Approximate values from a learned model for possibly hypothetical materials (not simulated directly):

When AlGaN2(10-10) covered by ZrSi2 is calculated with ML-r2SCAN with HSE06 band edges (remark: this method failed a lab check), the electron Schottky barrier is 1.49 eV.

We ran ML-r2SCAN with HSE06 band edges on c-BN(110) covered by FeAl (remark: this method failed a lab check) and found that its electron Schottky barrier is 2.79 eV.

When 4H-SiC(0001) covered by Ti2Cu3 is calculated with ML-r2SCAN with HSE06 band edges (remark: this method failed a lab check), the electron Schottky barrier is 1.22 eV.

When Ti3AlC2 on 3C-SiC(110) is calculated with ML-r2SCAN with HSE06 band edges (remark: this method failed a lab check), the electron Schottky barrier is 0.48 eV.

When Ge(111) covered by PtSi is calculated with ML-r2SCAN with HSE06 band edges (remark: this method failed a lab check), the electron Schottky barrier is 0.68 eV.

When SiGe(110) covered by Ir2P is calculated with ML-r2SCAN with HSE06 band edges (remark: this method failed a lab check), the electron Schottky barrier is 0.71 eV.

When FeGe on AlP(001) is calculated with ML-r2SCAN with HSE06 band edges (remark: this method failed a lab check), the electron Schottky barrier is 0.62 eV.

When Lu on Si(111) is calculated with ML-r2SCAN with HSE06 band edges (remark: this method failed a lab check), the electron Schottky barrier is 0.20 eV.

When LaCu2 on 4H-SiC(000-1) is calculated with ML-r2SCAN with HSE06 band edges (remark: this method failed a lab check), the electron Schottky barrier is 2.21 eV.

We ran ML-r2SCAN with HSE06 band edges on LaRh3 on BP(110) (remark: this method failed a lab check) and found that its electron Schottky barrier is 1.39 eV.

We ran ML-r2SCAN with HSE06 band edges on InP(110) covered by AuCu (remark: this method failed a lab check) and found that its electron Schottky barrier is 0.45 eV.

We ran ML-r2SCAN with HSE06 band edges on LaNi3 on Ge(111) (remark: this method failed a lab check) and found that its electron Schottky barrier is 0.46 eV.